Output of a DFT surrogate:

Calculations on La5Pt2Bi (I4/mcm) with ML-r2SCAN yield a predicted E_g of 0.0 eV. With ML-r2SCAN, quasi-harmonic to first order, we obtain for MgPt5As (P4/mmm, tetragonal) a mean linear thermal expansion coefficient at 300 K from r2SCAN of 10 10⁻⁶/K. With ML-r2SCAN+rVV10, we obtain for chalcopyrite CuInTe2(001) covered by anti-Ruddlesden-Popper Na4OI2(001), coincidence cell 2 (remark: this method failed a lab check) a work of separation (WoS) of 0.2 J/m2. Calculations on Li2WO2F4 (Pbcn) with ML-r2SCAN yield a CBM effective mass of 12 m_0.